Estimated by a model fitted to DFT

* α-Al2O3 [R-3c], nearest-neighbour configuration of Fe substituting for Al and substitutional As on the O site: ML-estimated HSE06 (remark: shallow levels aren't counted) E(0/-1) − E_VBM 3.8 eV
* bixbyite Y2O3, F_i-Mn_i complex: ML-estimated HSE06 pair binding energy at total charge +1 0.86 eV
* CdTe [F-43m], Se substituting Te and migrating via a Te vacancy with charge 0, zinc-blende: ML-predicted r2SCAN migration barrier 1.72 eV
* α-quartz SiO2, one C atom in an interstitial position paired with substitutional Zr on the Si site at nearest-neighbour distance: estimated HSE06 binding energy of the pair in charge state -2 1.37 eV
* 4H-SiC, one Ca atom in place of a host Si atom and Mg occupying one Si site on neighbouring sites: ML-estimated HSE06 binding energy (positive if they attract) (Ca_Si(-1) + Mg_Si(-2) → Ca_Si–Mg_Si(-3)) -0.48 eV
* CaF2 [Fm-3m], Au interstitial [+3], fluorite-type: ML-estimated r2SCAN migration barrier 2.31 eV
* wurtzite GaN [P63mc], nearest-neighbor pair of a Be_i interstitial and a Si_Ga substitution: ML-HSE06 complex binding energy with E_F at mid-gap -0.97 eV
* rutile GeO2, Ba_Ge substitution paired with substitutional Sb on the Ge sublattice: ML-predicted HSE06 (remark: shallow levels aren't counted) transition level for +2/+1 relative to the VBM 0.3 eV
* wurtzite ZnO, nearest-neighbor pair of Nb in place of one Zn atom and a Mg_Zn substitution: ML-predicted HSE06 (remark: shallow levels aren't counted) transition level above valence band (+2/+1) 2.01 eV
* anatase TiO2, Y at a Ti site paired with a C atom at an interstitial site: estimated HSE06 (remark: shallow levels aren't counted) ε(+3/+1) − E_V 2.97 eV
* HfZrO4 [Pc], Cu atom at an interstitial site carrying total charge -1, ordered ferroelectric: ML-estimated HSE06 kinetic barrier to long-range diffusion 1.2 eV
* InGaZnO4 [P2/m], nearest-neighbor pair of a vacant Ga site and a vacancy on the Ga site, an ordered alloy: ML-predicted HSE06 (remark: shallow levels aren't counted) position of the -1/-2 level above the VBM 1.76 eV
* HfO2, W interstitial, q = +6, monoclinic: ML-predicted r2SCAN diffusion barrier 2.37 eV
* β-Ga2O3 [C2/m], interstitial Na next to interstitial vanadium (V, which isn't a vacancy): surrogate HSE binding energy (positive if they attract) (Na_i(+1) + vanadium_i(+1) → Na_i–vanadium_i(+2)) -0.16 eV
* diamond-cubic Ge, As_Ge-Na_i pair: ML-HSE06 binding energy of the neutral pair 0.11 eV
* zinc-blende GaAs, extra Ni atom between lattice sites as a nearest neighbour of a single Hf atom replacing Ga: surrogate HSE06 binding energy (positive if they attract) (Hf_Ga(+1) + Ni_i(0) → Hf_Ga–Ni_i(+1)) 0.14 eV
* bixbyite In2O3, In on O's site next to O on In's site: surrogate HSE06 (remark: shallow levels aren't counted) +2/+1 level, VBM-referenced 2.1 eV
* zinc-blende SiGe, Sc on Si's site next to interstitial Cr, an ordered alloy: ML-estimated HSE06 binding energy of the neutral pair 1.47 eV
* zinc-blende InP, Be on In's site next to Fe on In's site: ML-HSE06 stabilization energy of the pair in Be_In(-1) + Fe_In(0) + h⁺ → Be_In–Fe_In(0) 0.22 eV
* monoclinic ZrO2, vacant O site and a vacant Zr site side by side: surrogate HSE06 energy gain upon v_O(+2) + v_Zr(-1) → v_O–v_Zr(+1) 1.83 eV
* hexagonal La2O3 [P-3m1], complex of substitutional Al on the La sublattice and Si replacing a La atom: ML-HSE06 complex binding energy with E_F at the conduction band's bottom -0.15 eV
* MgO [Fm-3m], +3 state of interstitial Sb atoms, rock-salt: surrogate HSE06 migration enthalpy 2.26 eV
* silicon, complex of the Na_i defect and an interstitial Cu atom at nearest-neighbour separation: estimated HSE06 (remark: shallow levels aren't counted) transition level above valence band (+1/0) 0.95 eV
* 2H-MoS2, Si atom occupying a Mo site beside a Re_Mo substitution: ML-estimated HSE06 (remark: shallow levels aren't counted) thermodynamic 0/-1 level above the valence band 0.34 eV